Learned estimates of DFT results for real and hypothetical materials (not simulated directly):

[ML-DFT-r2SCAN] Ti5SiSb4 (I4, tetragonal): transverse contraction ratio = 0.244
[ML-DFT-r2SCAN] Zr5Nb3Bi7O15 (P42/mmc, tetragonal): ρλ along the worst axis = 357 ×10⁻¹⁶ Ω m²